Machine-learning estimates, not calculations

Formula  Symmetry  System  Method  Result
wurtzite GaN  P63mc  Si on Ga's site next to interstitial Na  estimated HSE06 hybrid DFT  pairing energy (isolated defects minus complex) for Si$_\text{Ga}^{+1}$ + Na$_\text{i}^{+1}$ → (Si$_\text{Ga}$-Na$_\text{i}$)$^{+2}$ -0.49 eV
monoclinic HfO2  P21/c  Ti on Hf's site next to interstitial Mn  ML-HSE06 hybrid DFT  pairing energy (isolated defects minus complex) for Fermi level at the host's own trapped hole's level 0.58 eV
α-Al2O3  R-3c  Cl on O's site next to W on Al's site  ML-HSE06 hybrid DFT  pairing energy (isolated defects minus complex) for Cl$_\text{O}^{+1}$ + W$_\text{Al}^{-2}$ → (Cl$_\text{O}$-W$_\text{Al}$)$^{-1}$ 1.89 eV
4H-SiC  P6$_3$mc  O–Pt complex (O$_\text{i}$–Pt$_\text{Si}$)  ML-HSE06 hybrid DFT  pairing energy (isolated defects minus complex) for Pt$_\text{Si}^{+1}$ + O$_\text{i}^{+1}$ → (Pt$_\text{Si}$-O$_\text{i}$)$^{+2}$ 0.64 eV
monoclinic ZrO$_2$  -  Li–H complex (Li$_\text{i}$–H$_\text{i}$)  ML-predicted HSE06 hybrid DFT  pairing energy (isolated defects minus complex) for neutral defects 2.61 eV
InGaZnO$_4$  P2/m  Ga–Ta complex (Ga$_\text{i}$–Ta$_\text{In}$), ordered alloy  ML-predicted HSE06 hybrid DFT  pairing energy (isolated defects minus complex) for Ta$_\text{In}^{+2}$ + Ga$_\text{i}^{+1}$ + e⁻ → (Ta$_\text{In}$-Ga$_\text{i}$)$^{+2}$ -0.28 eV
Si  -  Si–P complex (Si$_\text{i}$–P$_\text{Si}$)  ML-estimated HSE06 hybrid DFT  pairing energy (isolated defects minus complex) for E$_F$ at midgap 0.49 eV
beta-Ga2O3  C2/m  Ca on Ga's site next to Mo on Ga's site  ML-predicted HSE06 hybrid DFT  pairing energy (isolated defects minus complex) for Fermi level at the host's own trapped hole's level 0.57 eV
2H-MoS$_2$  -  Zn–Ca complex (Zn$_\text{Mo}$–Ca$_\text{Mo}$)  estimated HSE06 hybrid DFT  pairing energy (isolated defects minus complex) for E$_F$ at the VBM 1.37 eV
rutile GeO$_2$  -  Sb–I complex (Sb$_\text{Ge}$–I$_\text{O}$)  ML-predicted HSE06 hybrid DFT  pairing energy (isolated defects minus complex) for I$_\text{O}^{+1}$ + Sb$_\text{Ge}^{+1}$ + 2 e⁻ → (I$_\text{O}$-Sb$_\text{Ge}$)$^{0}$ -0.59 eV